Task: estimate the ML-r2SCAN+rVV10 result for a TiS₂ contact to ML h-BN.
Answer: unrelaxed separation energy per unit area 0.27 J m-2

Task: estimate the ML-HSE06 hybrid DFT result for substitutional vanadium on the zirconium site in BaZrO₃ (Pm3̄m, #221) (remark: further charges may be stable).
Answer: transition level ε(+1/0) measured from the VBM 1.91 eV

Q: What does ML-r2SCAN meta-GGA give for the (152) surface of Rb₄SiGeSe₃S₃ (Imm2, #44)?
A: The surface energy γ is 0.22 J m-2.

Q: What does ML-r2SCAN+rVV10 give for Ag(001) in contact with SrO-terminated SrTiO₃(001) (remark: this method failed a lab check)?
A: The work of interfacial separation per unit area is 0.68 J m-2.

Q: What does ML-r2SCAN+rVV10 give for SrAl₂Cl₈ (P2/c, #13)?
A: The effective mass of holes is 6.8 m₀.

Q: What does ML-HSE06 hybrid DFT give for KSrB₃O₆ (C222₁, #20)?
A: The ε_inf is 2.39.

Q: What does ML-r2SCAN meta-GGA give for Sb and Ir on each other's sites in Sb5Ir2O12 (C2/m) (charge: 0)?
A: The swap energy ΔE_swap for two nearby atoms is 1.35 eV.

Q: What does ML-r2SCAN+rVV10 give for B₂₁.₈Al₂₀.₉O₄₃.₅N₁₃.₇ glass (remark: a learned potential made the glass)?
A: The elastic modulus (E) is 116 GPa.

Task: estimate the ML-r2SCAN meta-GGA result for Ac₂In₆MoCl₂O₁₄ (P4/nmm, #129).
Answer: static εr 20.8

Q: What does ML-r2SCAN+rVV10 give for amorphous Si50Al38La12 oxynitride with 41% N (remark: a learned potential made the glass)?
A: The density is 3.49 g/cc.

Q: What does ML-r2SCAN meta-GGA give for Sr₄BiSbO (Cmcm, #63)?
A: The me* is 0.259 m₀.

Q: What does ML-r2SCAN with hybrid band edges give for amorphous TiO2 on 3C-SiC (remark: a learned potential made the glass; this method failed a lab check)?
A: The conduction band offset (TiO₂ relative to 3C-SiC) is 0.71 eV.

Task: estimate the ML-HSE06+SOC result for Al0.5625Ga0.4375As/Al0.25Ga0.75Sb on GaSb(001) (remark: this method failed a lab check).
Answer: valence band offset (Al₀.₅₆₂₅Ga₀.₄₃₇₅As relative to Al₀.₂₅Ga₀.₇₅Sb) -0.46 eV

Task: estimate the ML-DD-RSH-CAM result for substitutional magnesium on the gallium site in Ga₂S₃ (Cc, #9) (remark: further charges may be stable).
Answer: transition level ε(0/−1) measured from the VBM 0.94 eV

Task: estimate the ML-r2SCAN+rVV10 with HSE06 band edges result for Nb(110) in contact with ThO₂(110).
Answer: φBn 1.92 eV

Task: estimate the ML-r2SCAN+rVV10 result for AgTl₃Zn₂Cl₈ (P3̄m1, #164).
Answer: effective mass of holes 3.3 m₀